Machine-learning estimates, not calculations

1. I4/mcm Hf2Si(211) on Pnma PtSi(100): ML-predicted r²SCAN+rVV10 work of separation (WoS) 3.61 J/m^2
2. P6_3/mmc WS2(0001) on Pmc2_1 ScAlN2(110) [wurtzite (10-10)]: ML-predicted r²SCAN+rVV10 work of separation (WoS) 0.58 J/m^2
3. P6/mmm LaZn5(11-21) on P3_221 CaIr2P2(10-10): ML-predicted r²SCAN+rVV10 (remark: this method failed a lab check: work of separation) work of separation (WoS) 2.41 J/m^2
4. P213 RhSi(110) on Fm-3m Li3Sb(110): ML-predicted r²SCAN+rVV10 (remark: this method failed a lab check: work of separation) work of separation (WoS) 1.6 J/m^2
5. P6/mmm YSi2(10-11) on Pnma Pt2Ge3(100): ML-predicted r²SCAN+rVV10 work of separation (WoS) 2.31 J/m^2
6. Fm-3m LaSb(100) on P2_1/c ZrO2(11-1): ML-predicted r²SCAN+rVV10 (remark: this method failed a lab check: work of separation) work of separation (WoS) 0.81 J/m^2
7. Fm-3m Cu(110) on P4/mmm MnIr(101): ML-predicted r²SCAN+rVV10 work of separation (WoS) 3.31 J/m^2
8. C2/m NbSb2(001) on Fm-3m Ag(110): ML-predicted r²SCAN+rVV10 work of separation (WoS) 1.89 J/m^2
9. Fm-3m Co2FeAl(110) on Fd-3m CoCr2O4(110): ML-predicted r²SCAN+rVV10 (remark: this method failed a lab check: work of separation) work of separation (WoS) 1.89 J/m^2
10. Pmc2_1 AlGaN2(100) [wurtzite (11-20)] on Fm-3m CeO2(110): ML-predicted r²SCAN+rVV10 work of separation (WoS) 1.96 J/m^2
11. P4_2/mnm MgF2(101) on P-3m1 BaMg2As2(10-11): ML-predicted r²SCAN+rVV10 work of separation (WoS) 0.6 J/m^2
12. R3m ZrCl2(0001) on I4/mmm Ba2ZrO4(001): ML-predicted r²SCAN+rVV10 work of separation (WoS) 0.2 J/m^2
13. P6/mmm BaAg5(0001) on Fd-3m Fe3O4(111): ML-predicted r²SCAN+rVV10 work of separation (WoS) 2.02 J/m^2
14. Fm-3m Ag(100) on Fm-3m Pb(100): ML-predicted r²SCAN+rVV10 work of separation (WoS) 1.48 J/m^2
15. Fm-3m Ir(111) on I4/m Ta4N5(100): ML-predicted r²SCAN+rVV10 work of separation (WoS) 3.82 J/m^2
16. Zr-terminated SrZrO3(101)–Hf(0001) interface: ML-predicted r²SCAN+rVV10 (remark: this method failed a lab check: a work of adhesion's change between two substrates) interfacial cleavage energy 2.03 J/m^2
17. Fm-3m PbF2(110) on P4_2/mnm MnF2(100): ML-predicted r²SCAN+rVV10 work of separation (WoS) 0.49 J/m^2
18. P4/mmm TiAl(101) on R-3m PdCoO2(0001): ML-predicted r²SCAN+rVV10 work of separation (WoS) 6.16 J/m^2
19. I4/mcm CuAl2(211) on P-31m SrSb2O6(10-11): ML-predicted r²SCAN+rVV10 (remark: this method failed a lab check: work of separation) work of separation (WoS) 2.06 J/m^2
20. Pbam Ru5Si3(110) on I4_1/amd Mg2NF(101): ML-predicted r²SCAN+rVV10 (remark: this method failed a lab check: work of separation) work of separation (WoS) 1.64 J/m^2
21. Imm2 Cu2GeTe3(121) on Cmcm Al2TiO5(010): ML-predicted r²SCAN+rVV10 (remark: this method failed a lab check: work of separation) work of separation (WoS) 0.43 J/m^2
22. Fddd TiSi2(111) on I4/mmm HfH2(101): ML-predicted r²SCAN+rVV10 work of separation (WoS) 2.26 J/m^2
23. P21/m HfS3(001) on I-42d AgInSe2(110): ML-predicted r²SCAN+rVV10 work of separation (WoS) 0.18 J/m^2
24. P6/mmm ScB2(0001) on Fm-3m NaF(100): ML-predicted r²SCAN+rVV10 (remark: this method failed a lab check: work of separation) work of separation (WoS) 0.42 J/m^2
25. P6_3/mmc MoS2(0001) on R-3 ZnPtF6(01-12): ML-predicted r²SCAN+rVV10 work of separation (WoS) 0.22 J/m^2
26. Fm-3m HfC(100) on Cmmm Nb5B6(010): ML-predicted r²SCAN+rVV10 work of separation (WoS) 5.53 J/m^2
27. Rh(111) on CdF2(110) (fluorite structure): ML-predicted r²SCAN+rVV10 (remark: this method failed a lab check: a work of adhesion's change between two substrates) interfacial cleavage energy 1.22 J/m^2
28. Ibam Ba2ZnAs2(010) on Fm-3m MgO(100): ML-predicted r²SCAN+rVV10 work of separation (WoS) 0.46 J/m^2
29. Pnma PbBr2(001) on P4/nmm PbClF(001): ML-predicted r²SCAN+rVV10 work of separation (WoS) 0.28 J/m^2
30. Pn-3m SiC2N4(100) on F-43m LiZnN(100): ML-predicted r²SCAN+rVV10 work of separation (WoS) 1.1 J/m^2
31. Pm-3m ZrIr3(100) on Pnma AlO2H(100): ML-predicted r²SCAN+rVV10 (remark: this method failed a lab check: work of separation) work of separation (WoS) 1.32 J/m^2
32. Fd-3m LaPt2(110) on Pnma HfSi(001): ML-predicted r²SCAN+rVV10 work of separation (WoS) 2.98 J/m^2